Estimated by a model fitted to DFT

surrogate HSE06 gives F replacing a P atom next to Mg in place of one In atom in ZB InP (remark: shallow levels aren't counted) a transition level above valence band (+1/0) of 1.23 eV.
ML-predicted HSE06 predicts that a complex of Ga replacing an O atom and a Nb_Sn substitution in rutile SnO2 has an energy lowering upon pairing, Ga_O(+3) + Nb_Sn(+1) → Ga_O–Nb_Sn(+4) of -0.66 eV.